1. Ti3Pd on amorphous ZrO2: ML-r2SCAN (remark: a learned potential made the glass; this method failed a lab check) gate electrode EWF 3.77 eV
2. AuRh in contact with a-Al2O3: ML-r2SCAN (remark: a learned potential made the glass; this method failed a lab check) gate electrode EWF 5.02 eV